About these data: all values are estimated by a machine-learned model of the named method and are neither calculated nor measured. Some random noise has been added.

Q: What is the ML-r2SCAN interfacial dopant segregation energy for substitutional Bi at an interface site in the amorphous Ca0.8Ge0.2O1.2/SiGe(001) stack (remark: an idealized interface; a learned potential made the glass)? A: 0.3 eV.
Question: For the Sb_O substitutional defect in the first coordination shell of Bi at a site normally held by Ce in CeO2 (Fm-3m), what is the association energy (energy released on pairing, with all species neutral) in ML-HSE06? Answer: 2.4 eV.
At the ML-r2SCAN level, the interfacial work of separation (both surfaces relaxed, impurity retained by the one that binds it more strongly) for Bi(0001) in contact with ThO2(111) (fluorite structure) across an interface containing N at a dose of 5.8e14 cm^-2 (remark: not checked against measurements) is 0.16 J/m2.
The ML-r2SCAN segregation energy (dopant energy at the best interface site minus that inside the semiconductor) for HfH2 on Si(111) with the Zr_i defect at the interface (remark: an idealized interface) is -2.5 eV.
Using ML-r2SCAN, we find that the work of separation (relaxed separated slabs minus the joined interface, per unit area, with the impurity on its preferred side) for the Ni(111)/baddeleyite-type ZrO2(111) boundary decorated with Cl at a coverage of 0.25 ML (remark: not checked against measurements) is 0.0 J/m2.
As for the Ta interstitial bound to a vacancy with one Sb on neighbouring lattice sites in germanium, the trapping energy (energy released when the neutral cluster binds one more neutral interstitial) with ML-HSE06 comes out at about 3.1 eV.
The ML-r2SCAN best-site segregation energy for an interstitial O atom at the buried interface of Ta2AlC (MAX phase)-covered Si(111) (remark: an idealized interface) is -0.14 eV.
Based on ML-HSE06, the pair binding strength (energy by which the neutral pair lies below its separate neutral constituents) for La at a site normally held by Mo immediately neighbouring C at a site normally held by Se in monolayer MoSe2 is estimated at 0.97 eV.
The entry for H at an interstitial site located at the Ge(111)/Rh2Ge boundary (remark: an idealized interface) records the ML-r2SCAN segregation energy (minimum dopant energy over interface sites minus its energy within the semiconductor) as -1.57 eV.
Result for Si at a site normally held by S and the Cr-on-Mo substitution in adjacent positions in the monolayer MoS2 lattice (remark: all defects neutral), ML-HSE06 level, defect-defect binding energy: 1.07 eV.
When an interface between VSi2 and SiGe(001) containing one Nb atom in an interstitial position (remark: an idealized interface) is treated with ML-r2SCAN, the segregation energy (minimum dopant energy over interface sites minus its energy within the semiconductor) is -2.83 eV.
Applied to ZrO2 (P21/c) with interstitial Sc sitting right next to an extra Au atom between lattice sites, ML-HSE06 gives the pair binding strength (energy by which the neutral pair lies below its separate neutral constituents) as about 1.5 eV.
Estimated pair binding energy (neutral charge states, negative if unbound) for monolayer WSe2 with a single Mg atom replacing W sitting right next to the Sc_W substitutional defect (ML-HSE06): 1.3 eV.
The ML-r2SCAN data give the minimum segregation energy (interface minus semiconductor interior, at the most favourable site) for an interface between amorphous Ga2O3 and Si(001) containing the C_Si substitutional defect (remark: an idealized interface; a learned potential made the glass) as about -1.6 eV.
For reference, the ML-HSE06 neutral-pair binding energy (positive when the pair is more stable than its separate neutral parts) for the nearest-neighbour configuration of S substituting for O and Sb occupying one Ti site in rutile TiO2 is -0.4 eV.
